Np2Ru3Si(10-14) surface in R-3m
functional: ML-r²SCAN
surface energy: 1.7 J/m2

hexagonal YSi2(11-20) contact to rhombohedral MgTiO3(0001)
functional: ML-r2SCAN+rVV10 with HSE06 band edges
remark: this method failed a lab check
electron barrier: 1.0 eV

niobium in Im-3m, dilute Mn impurity
functional: ML-r²SCAN
heat of solution from its element: 0.2 eV

HgNa2O2 in P42/n, at 300 K
functional: ML-r2SCAN+rVV10
isotopically pure lattice thermal conductivity: 4 W/(m K)

Ag2Bi4Hf3Pd27 in R3m
functional: ML-r²SCAN
predicted band gap: 0.0 eV

Cu2In2S5 in P63mc
functional: ML-r2SCAN+rVV10
remark: without LO-TO splitting
top optical phonon: 382 cm-1

Hf3Pt electrode on ZrO2
functional: ML-r²SCAN
remark: a learned potential made the glass
unrelaxed work of separation: 4.3 J/m²

Mg2PtIn8 in P4/mmm
functional: ML-r²SCAN
energy of formation: -0.2 eV/atom

Fe3IrSb4(01-14) surface in P-3m1
functional: ML-r²SCAN
work function: 4.6 eV

orthorhombic ScAlN2(010) [wurtzite (10-10)]/rhombohedral Bi2GeTe4(0001) heterostructure
functional: ML-r2SCAN+rVV10 with HSE06 band edges
valence offset (film less substrate): -0.4 eV

AgKPuS3 in Cmcm, at 300 K
functional: ML-r2SCAN+rVV10
isotopically pure lattice thermal conductivity: 1.8 W/(m K)

Pd8TiZn2 in C2/m, Pd_Zn + Zn_Pd antisite pair, charge: 0
functional: ML-r²SCAN
energy to exchange two nearby atoms: 0.5 eV

TmPd2In in Fm-3m
functional: ML-r²SCAN
energy of formation: -0.9 eV/atom

BrClH17NO2Si13 in Cm
functional: ML-HSE
predicted band gap: 4.0 eV

P63/mmc PdTe(10-10) on Pnma SrV2O6(001)
functional: ML-r2SCAN+rVV10
remark: this method failed a lab check
work of separation: 0.3 J/m²

I41/a CaWO4(001) on P-3m1 Mg3Sb2(0001)
functional: ML-r2SCAN+rVV10
remark: this method failed a lab check
work of separation: 0.7 J/m²